In place of calculations or measurements, all entries below give a machine-learned model's estimate of what the named method would yield. Some random noise has been added.

The minimum segregation energy (interface minus semiconductor interior, at the most favourable site) that ML-estimated DFT (r2SCAN) assigns to interstitial Pt at the RhGa/silicon(100) interface (remark: an idealized interface) is about -2.3 eV.
Here the segregation energy (best interface site versus semiconductor bulk, negative values favour pile-up) for a single Sb atom replacing Ge at an interface site in the copper/germanium(110) stack (remark: an idealized interface) is given by ML-estimated DFT (r2SCAN) as -1.2 eV.
The ML-estimated DFT (r2SCAN) result for the bulk-to-interface segregation energy of an interstitial Zn atom at the interface of V3Ge (relaxed from COD 1538974) on silicon(110) (remark: an idealized interface) is -2.2 eV.
Note on an interstitial N atom at the silicon(110) face beneath a layer of BaGe6 (relaxed from COD 4341768) (remark: an idealized interface): segregation energy (final minus initial energy as the dopant leaves the semiconductor interior for the best interface site) with ML-estimated DFT (r2SCAN) is -1.6 eV.
Our ML-estimated DFT (r2SCAN) estimate of the dopant segregation energy (best interface site relative to the semiconductor interior, negative if the interface is preferred) for an extra Al atom between lattice sites at the germanium(110) face beneath a layer of YIn (remark: an idealized interface) is -2.4 eV.
With the ML-estimated DFT (r2SCAN) functional, the bulk-to-interface transfer energy (dopant energy at the best interface site minus that in the semiconductor) for an interface between ZrVSi and silicon(110) containing interstitial Zr (remark: an idealized interface) works out to -1.7 eV.
At the ML-estimated DFT (r2SCAN) level, the energy of segregation (dopant at the optimal interface site minus dopant in the semiconductor) for the Au_i defect in the interfacial region of Al0.6Nd0.4O1.5/silicon(100) (remark: an idealized interface; a learned potential made the glass) is -0.82 eV.
ML-estimated DFT (r2SCAN) puts the dopant segregation energy for Zr at an interstitial site at the lead/silicon(110) interface (remark: an idealized interface) at -2.2 eV.
As for an interstitial Pt atom at the boundary between silicon(110) and a film of yttrium (remark: an idealized interface), the interface segregation energy (lowest-energy interface site minus semiconductor bulk site) with ML-estimated DFT (r2SCAN) comes out at -3.6 eV.
Note on the Sb-on-Si substitution where vanadium nitride (rock salt) meets silicon(110) (remark: an idealized interface): interface segregation energy (referenced to the dopant inside the semiconductor, negative if the best interface site attracts it) with ML-estimated DFT (r2SCAN) is -0.8 eV.
ML-estimated DFT (r2SCAN) puts the best-site segregation energy (interface minus semiconductor interior) for an extra Co atom between lattice sites at the Zr5Ge3/SiGe(110) interface (remark: an idealized interface) at -1.8 eV.
